Estimated by a model fitted to DFT

crystal & functional & remark & work of separation W$_{sep}$ [J m-2] \\
\hline
Immm V3B4(110) on P4/mbm Mo3B2(110) & ML-r2SCAN+rVV10 & - & 5.5 \\
hexagonal molybdenum mononitride (10$\bar{1}$0)/cubic ScPt(111) & ML-r2SCAN+rVV10 & - & 2.9 \\
cubic gallium antimonide (110)/cubic strontium zirconate (110) & ML-r2SCAN+rVV10 & - & 1.3 \\
cubic AuZn(110)/tetragonal Nb$_3$Si$_2$(100) & ML-r2SCAN+rVV10 & - & 3 \\
Fm-3m Al(111) on P4/mmm PdHg(110) & ML-r2SCAN+rVV10 & - & 2.3 \\
Im-3m Ta(110) on P6/mmm HfB2(11-20) & ML-r2SCAN+rVV10 & - & 5 \\
face-centered cubic rhodium(111)/hexagonal molybdenum diselenide (0001) & ML-r2SCAN+rVV10 & this method failed a lab check: work of separation & 1.5 \\
SnO2-terminated barium stannate (001) with a platinum(001) overlayer & ML-r2SCAN+rVV10 & this method failed a lab check: a work of adhesion's change between two substrates & 2 \\
orthorhombic niobium monoboride (010)/bixbyite lutetium oxide (100) & ML-r2SCAN+rVV10 & this method failed a lab check: work of separation & 1.6 \\
Fd-3m ZrMo2(110) on F-43m Li2AgSb(110) & ML-r2SCAN+rVV10 & this method failed a lab check: work of separation & 2.3 \\
dititanium nitride (111) with an aluminum(001) overlayer & ML-r2SCAN+rVV10 & this method has passed no lab check, and failed one on pairs that react & 2.8 \\
orthorhombic cobalt monoboride (210)/β-Li$_3$Sb(110) & ML-r2SCAN+rVV10 & this method failed a lab check: work of separation & 1.9 \\
trigonal hafnium ditelluride (0001)/cubic LaNi$_2$(111) & ML-r2SCAN+rVV10 & - & 1.4 \\
hexagonal BaAgP(11$\bar{2}$0)/cubic indium antimonide (111)A & ML-r2SCAN+rVV10 & - & 1 \\
hexagonal vanadium aluminum carbide (10$\bar{1}$0)/orthorhombic GaO$_2$H(100) & ML-r2SCAN+rVV10 & this method failed a lab check: work of separation & 1 \\
orthorhombic GeAsSe(001)/wurtzite copper(I) iodide (11$\bar{2}$0) & ML-r2SCAN+rVV10 & - & 0.2 \\
hexagonal molybdenum disulfide (0001)/rhombohedral Ca$_2$AsI(0001) & ML-r2SCAN+rVV10 & - & 0.2 \\
hexagonal Sc$_5$Ge$_3$(0001)/rhombohedral zinc metagermanate (0001) & ML-r2SCAN+rVV10 & this method failed a lab check: work of separation & 2.7 \\
413 MAX phase AlTi$_4$N$_3$(0001)/tetragonal HfSiS(001) & ML-r2SCAN+rVV10 & - & 3 \\
P63/mcm Ti5Si3(10-10) on I4/mmm TaNi2(001) & ML-r2SCAN+rVV10 & - & 4.6 \\
hexagonal niobium diboride (0001)/rhombohedral RbDyO$_2$(10$\bar{1}$1) & ML-r2SCAN+rVV10 & this method failed a lab check: work of separation & 0.7 \\
cubic ScPtSb(110)/cubic indium antimonide (100) & ML-r2SCAN+rVV10 & - & 1.3 \\
C2/c BiVO4(11-1) on I41/a CaMoO4(101) & ML-r2SCAN+rVV10 & - & 1.4 \\
lithium fluoride (001) with a scandium(0001) overlayer & ML-r2SCAN+rVV10 & this method failed a lab check: a work of adhesion's change between two substrates & 0.6 \\